ML-HSE06 with spin–orbit coupling predicts that the junction between CdS and In<sub>0.0625</sub>Al<sub>0.9375</sub>As<sub>0.25</sub>P<sub>0.75</sub> on a (110) InP substrate has an estimated second layer's gap of 1.60 eV. ML-HSE06 with spin–orbit coupling gives the junction between GaAs<sub>1−x</sub>Sb<sub>x</sub> (x = 0.25) and GaAs on a (001) GaAs substrate an estimated second layer's gap of 1.30 eV. ML-HSE06 with spin–orbit coupling predicts that the junction between Al<sub>0.625</sub>Ga<sub>0.375</sub>As<sub>0.3125</sub>P<sub>0.6875</sub> and ZnS<sub>1−x</sub>Te<sub>x</sub> (x = 0.625) on a (001) GaAs<sub>0.9375</sub>Sb<sub>0.0625</sub> substrate has an estimated second layer's gap of 1.82 eV. ML-HSE06 with spin–orbit coupling predicts that the junction between Zn<sub>0.8125</sub>Mg<sub>0.1875</sub>S<sub>0.1875</sub>Se<sub>0.8125</sub> and Hg<sub>x</sub>Zn<sub>1−x</sub>S (x = 0.375) on a (001) AlAs<sub>0.875</sub>Sb<sub>0.125</sub> substrate has an estimated second layer's gap of 1.72 eV. ML-HSE06 with spin–orbit coupling gives the junction between GaP and AlAs<sub>1−x</sub>P<sub>x</sub> (x = 0.375) on a (110) Ge substrate an estimated second layer's gap of 2.00 eV. ML-HSE06 with spin–orbit coupling gives the junction between AlSb and Al<sub>0.75</sub>Ga<sub>0.25</sub>As<sub>0.0625</sub>Sb<sub>0.9375</sub> on a (001) InAs substrate an estimated second layer's gap of 1.37 eV. ML-HSE06 with spin–orbit coupling predicts that the junction between GaAs<sub>1−x</sub>Sb<sub>x</sub> (x = 0.625) and In<sub>0.1875</sub>Al<sub>0.375</sub>Ga<sub>0.4375</sub>P on a (110) GaAs substrate has an estimated second layer's gap of 2.09 eV. ML-HSE06 with spin–orbit coupling gives the junction between GaAs<sub>1−x</sub>P<sub>x</sub> (x = 0.25) and Al<sub>x</sub>Ga<sub>1−x</sub>As (x = 0.6875) on a (001) GaAs substrate an estimated second layer's gap of 1.95 eV. ML-HSE06 with spin–orbit coupling gives the junction between Hg<sub>0.6875</sub>Zn<sub>0.3125</sub>S<sub>0.6875</sub>Te<sub>0.3125</sub> and Al<sub>0.3125</sub>Ga<sub>0.6875</sub>As<sub>0.9375</sub>Sb<sub>0.0625</sub> on a (110) InP<sub>0.9375</sub>Sb<sub>0.0625</sub> substrate an estimated second layer's gap of 0.76 eV. ML-HSE06 with spin–orbit coupling gives In0.0625Ga0.9375N/Mg0.375Zn0.625O on GaN(0001) an estimated second layer's gap of 3.51 eV. ML-HSE06 with spin–orbit coupling predicts that the junction between GaP<sub>1−x</sub>Sb<sub>x</sub> (x = 0.6875) and In<sub>x</sub>Al<sub>1−x</sub>P (x = 0.0625) on a (001) GaP<sub>0.875</sub>Sb<sub>0.125</sub> substrate has an estimated second layer's gap of 2.17 eV. ML-HSE06 with spin–orbit coupling predicts that the junction between GaP<sub>1−x</sub>Sb<sub>x</sub> (x = 0.6875) and In<sub>0.125</sub>Ga<sub>0.875</sub>As<sub>0.75</sub>P<sub>0.25</sub> on a (001) GaAs substrate has an estimated second layer's gap of 1.35 eV.